compound & symmetry & functional & resistivity × MFP, worst axis [×10⁻¹⁶ Ω m²] \\
\hline
Be2IrPtO & P4/mmm & ML-r²SCAN & 25.5 \\
monoclinic ZrPd9In2 & P2 & ML-r²SCAN & 25.8 \\
tetragonal Sr15Ca5Y4 & I-4 & ML-r²SCAN & 81 \\
orthorhombic TmNiSn2 & Cmcm & ML-r²SCAN & 25.5 \\
tetragonal Sr2ZnIn3P4 & P-4m2 & ML-r²SCAN & 192 \\
hexagonal La5MgMn3 & P6_3/mcm & ML-r²SCAN & 43.1 \\
trigonal La2Cr4ZnBi & P-3m1 & ML-r²SCAN & 100 \\
monoclinic Y2Mg2Ga5Pt6 & C2/m & ML-r²SCAN & 25.6 \\
orthorhombic HoFeGe2 & Cmcm & ML-r²SCAN & 40.8 \\
tetragonal CaIn2Sb & P4/mmm & ML-r2SCAN+rVV10 & 13.3 \\
orthorhombic Y3Cu4Ni2Sn3 & Pmma & ML-r²SCAN & 38.9 \\
tetragonal Hf5Co4Ru & P4/mmm & ML-r²SCAN & 23.2 \\
BeAl2Cd2PdRu2 & P-62m & ML-r²SCAN & 19.5 \\
SrCaN2Ge2 & P4mm & ML-r²SCAN & 153 \\
Hf2Co5B4 & Fmmm & ML-r²SCAN & 23.1 \\
Zn2In6Sn & C2/m & ML-r²SCAN & 12.4 \\
monoclinic Cr4NbS & C2/m & ML-r²SCAN & 46.4 \\
orthorhombic Cr5Ru6Ge & Cmmm & ML-r²SCAN & 26.4 \\
orthorhombic BaYPd2In4 & Amm2 & ML-r²SCAN & 22.8 \\
orthorhombic CoZnS & Fdd2 & ML-r²SCAN & 257 \\
LaYPd4Si4 & P4/mmm & ML-r²SCAN & 15.6 \\
orthorhombic MnZn2 & Cmcm & ML-r²SCAN & 18.8 \\
tetragonal Y7MnAg2GeC2 & P4/mmm & ML-r²SCAN & 73 \\
tetragonal Ta2Si5NiPd3 & I4/mmm & ML-r²SCAN & 37.1 \\
tetragonal FeNiIrZn & I-4m2 & ML-r²SCAN & 15.3 \\
orthorhombic Al5Ga2Te2 & Cmce & ML-r²SCAN & 56 \\
tetragonal Hf5La4Zn & P4/mmm & ML-r²SCAN & 52 \\
monoclinic ZrTa2TiNbB6 & C2 & ML-r²SCAN & 23.8 \\
FeRhIrNi & P4mm & ML-r²SCAN & 16.5 \\
orthorhombic Fe5Ru6Ge & Cmmm & ML-r²SCAN & 25.5 \\
tetragonal RhGaSn2Te & P4/mmm & ML-r²SCAN & 79 \\
tetragonal Sc2Zn3Fe26CoGe8 & P-4m2 & ML-r²SCAN & 20.5 \\